# Output of a DFT surrogate for materials that may not exist

MnRh2 (space group Immm), (110) slab / ML-RPBE / adsorption energy of CO calculated with the RPBE functional: -1.75 eV